Machine-learning estimates, not calculations

| Compound | Case | Method | Remark | E(+/2+) - E_VBM [eV] |
|---|---|---|---|---|
| CuAu-type InGaAs2 | Sc–Ta complex (Sc_Ga–Ta_In), an ordered alloy | ML-estimated DFT-HSE06 | shallow levels aren't counted | 0.36 |